# Estimates from a network trained on simulations for possibly hypothetical materials (not calculations)

| Formula | Space group | Case | Functional | Result |
|---|---|---|---|---|
| cubic lanthanum monophosphide(111) slab | Fm$\bar{3}$m, no. 225 | - | ML-BEEF-vdW, on RPBE's structures | adsorption energy ΔE_H calculated with the BEEF-vdW functional -0.23 eV |
| Pd3Ge | Pmmn | (001) surface | an ML model of the study of adsorption in HSE06+D4 (starting from r2SCAN's structures) | energy change on sulfur adsorption using the HSE06 hybrid functional with Grimme's D4 dispersion -1.28 eV |
| tetragonal HgAu$_{2}$Ca$_{2}$(110) slab | P4/mbm, no. 127 | - | ML-r²SCAN | r2SCAN-calculated chlorine adsorption energy ΔE_Cl -2.36 eV |
| orthorhombic PdGeAs$_{2}$(100) slab | Pna2$_{1}$, no. 33 | - | ML-r²SCAN | r2SCAN-calculated hydrogen adsorption energy ΔE_H -0.19 eV |
| tetragonal Rh$_{6}$NiMg$_{4}$Sb$_{6}$(111) slab | I$\bar{4}$m2, no. 119 | - | ML-RPBE | RPBE ΔE$_{ads}$(*H) -0.43 eV |
| orthorhombic Cu$_{2}$V(012) slab | Immm, no. 71 | - | an ML model of the study of adsorption in HSE06+D4 (starting from r2SCAN's structures) | energy change on nitrogen adsorption using the HSE06 hybrid functional with Grimme's D4 dispersion -1.64 eV |
| tetragonal Au$_{3}$Fe(102) slab | P4/mmm, no. 123 | - | an ML model of the study of adsorption in HSE06 (starting from r2SCAN's structures) | oxygen adsorption energy calculated with the HSE06 hybrid functional 0.93 eV |
| monoclinic IrHf$_{3}$Si$_{3}$(20$\bar{1}$) slab | C2/m, no. 12 | - | an ML model of the study of adsorption in HSE06 (starting from r2SCAN's structures) | hydrogen adsorption energy calculated with the HSE06 hybrid functional -0.86 eV |